Rough figures, taken from calculations and perturbed at random

Calculations on migration of the Pd interstitial in β-gallium oxide (q=0) with approximate r2SCAN yield an energy barrier for migration along [0 1 0] of 0.48 eV.

Calculations on migration of the Al interstitial in anatase titanium dioxide (q=+3) with approximate r2SCAN yield a migration barrier for 3D percolation of 1.13 eV.

With approximate r2SCAN, we obtain for migration of the Sn interstitial in monoclinic hafnium oxide (q=+4) an E_m in the (-1 0 2) plane of 2.26 eV.

With approximate r2SCAN, we obtain for migration of the B interstitial in cuprite cuprous oxide (q=-1) (remark: The program warned of excitonic_instability at the lowest form or on the highest hop, so an electronic state may not be the lowest; The lowest form's or the saddle's largest moves, in the smaller cell and then in HSE06, add up to over 0.8 Å, so HSE06's value is less sure) a migration barrier for 3D percolation of 2.22 eV.